Within ML-r2SCAN+rVV10 with HSE06 band edges, an AgMg(110) coating on monoclinic tungsten trioxide-structured WO₃(001) is found to have an n-SBH of 0.10 eV. a Cu₃Au(111) coating on zircon-structured YPO₄(100) was studied in ML-r2SCAN+rVV10 with HSE06 band edges, where its n-SBH equals 3.78 eV. a RuAl(110) coating on orthorhombic perovskite-structured LaInO₃(100) was studied in ML-r2SCAN+rVV10 with HSE06 band edges, where its n-SBH equals 1.30 eV. Ni(111) on NaCl(001) (rock salt structure) was studied in ML-r2SCAN+rVV10 with HSE06 band edges, where its n-SBH equals 2.73 eV. Within ML-r2SCAN+rVV10 with HSE06 band edges, a Sn(100) coating on ZrO₂(−111) (baddeleyite type) is found to have an n-SBH of 1.33 eV. an In(101) coating on scheelite-structured PbWO₄(001) was studied in ML-r2SCAN+rVV10 with HSE06 band edges, where its n-SBH equals 0.95 eV. Within ML-r2SCAN+rVV10 with HSE06 band edges, a Sn(100) coating on orthorhombic perovskite-structured CaZrO₃(001) is found to have an n-SBH of 1.69 eV. Within ML-r2SCAN+rVV10 with HSE06 band edges, a RuAl(110) coating on SiO₂(111) (α-cristobalite type) is found to have an n-SBH of 4.49 eV. Within ML-r2SCAN+rVV10 with HSE06 band edges, a Sr(111) coating on rhombohedral trifluoride-structured AlF₃(10−10) is found to have an n-SBH of 2.21 eV. Within ML-r2SCAN+rVV10 with HSE06 band edges, a V(110) coating on rock salt-structured BaO(110) is found to have an n-SBH of -0.21 eV. a Bi(0001) coating on delafossite-structured CuAlO₂(01−12) was studied in ML-r2SCAN+rVV10 with HSE06 band edges, where its n-SBH equals 1.66 eV. a W(110) coating on orthorhombic perovskite-structured CaSnO₃(001) was studied in ML-r2SCAN+rVV10 with HSE06 band edges, where its n-SBH equals 0.24 eV. Within ML-r2SCAN+rVV10 with HSE06 band edges, Ba(110) on MgO(110) (rock salt structure) is found to have an n-SBH of 2.16 eV. an In(101) coating on rock salt-structured KCl(001) was studied in ML-r2SCAN+rVV10 with HSE06 band edges, where its n-SBH equals 2.68 eV. Within ML-r2SCAN+rVV10 with HSE06 band edges, a CuPd(110) coating on rock salt-structured MgO(110) is found to have an n-SBH of 3.47 eV. Within ML-r2SCAN+rVV10 with HSE06 band edges, a Ga(010) coating on Sr-terminated orthorhombic perovskite-structured SrHfO₃(010) is found to have an n-SBH of 2.04 eV. a Tl(0001) coating on Si-terminated X1 oxyorthosilicate-structured La₂SiO₅(010) was studied in ML-r2SCAN+rVV10 with HSE06 band edges, where its n-SBH equals 2.01 eV. Within ML-r2SCAN+rVV10 with HSE06 band edges, a Ca(111) coating on Al-terminated γ-LiAlO2-structured LiAlO₂(101) is found to have an n-SBH of 1.88 eV. Mg(0001) on PbWO4(001) (scheelite structure) was studied in ML-r2SCAN+rVV10 with HSE06 band edges, where its n-SBH equals 0.72 eV. a Fe(110) coating on scheelite-structured CaWO₄(001) was studied in ML-r2SCAN+rVV10 with HSE06 band edges, where its n-SBH equals 1.30 eV. a Cu(111) coating on fluorite-structured SrF₂(111) was studied in ML-r2SCAN+rVV10 with HSE06 band edges, where its n-SBH equals 3.70 eV. a W(110) coating on valentinite-structured Sb₂O₃(100) was studied in ML-r2SCAN+rVV10 with HSE06 band edges, where its n-SBH equals 1.22 eV. Within ML-r2SCAN+rVV10 with HSE06 band edges, an Al₃Sc(111) coating on GeO₂(0001) (quartz type) is found to have an n-SBH of 0.39 eV. a Rh(111) coating on orthorhombic perovskite-structured LaScO₃(010) was studied in ML-r2SCAN+rVV10 with HSE06 band edges, where its n-SBH equals 3.49 eV. Within ML-r2SCAN+rVV10 with HSE06 band edges, a CuZn(110) coating on bismite-structured Bi₂O₃(010) is found to have an n-SBH of 1.26 eV. Within ML-r2SCAN+rVV10 with HSE06 band edges, V(110) on In2O3(110) (bixbyite structure) is found to have an n-SBH of -0.62 eV. Within ML-r2SCAN+rVV10 with HSE06 band edges, a RuAl(110) coating on antifluorite-structured Li₂O(110) is found to have an n-SBH of 3.41 eV. TiAl(101) on SrMoO4(001) (scheelite structure) was studied in ML-r2SCAN+rVV10 with HSE06 band edges, where its n-SBH equals 0.60 eV. a Pb(111) coating on rock salt-structured MgO(001) was studied in ML-r2SCAN+rVV10 with HSE06 band edges, where its n-SBH equals 3.71 eV. a TiAl(101) coating on rock salt-structured LiF(110) was studied in ML-r2SCAN+rVV10 with HSE06 band edges, where its n-SBH equals 4.95 eV. Within ML-r2SCAN+rVV10 with HSE06 band edges, a Cu₃Au(111) coating on Ga₂O₃(010) (β-gallia type) is found to have an n-SBH of 1.43 eV. Within ML-r2SCAN+rVV10 with HSE06 band edges, a CuPd(110) coating on cubic perovskite-structured KMgF₃(110) is found to have an n-SBH of 3.88 eV.